# Predictions of a model fitted to DFT for known or invented materials (not simulated directly)

According to ML-r²SCAN, a film of crystalline NiRu on amorphous hafnium silicate (remark: a learned potential made the glass; this method failed a lab check) has an effective work function of 4.88 eV.
According to ML-r²SCAN, a film of Ru$_{3}$Lu on amorphous alumina (remark: a learned potential made the glass; this method failed a lab check) has an effective work function of 3.87 eV.
According to ML-r²SCAN, a film of crystalline Tc$_{3}$Mo on amorphous zirconia (remark: a learned potential made the glass; this method failed a lab check) has an effective work function of 4.17 eV.
According to ML-r²SCAN, a film of VPb on amorphous hafnium oxide (remark: a learned potential made the glass; this method failed a lab check) has an effective work function of 4.11 eV.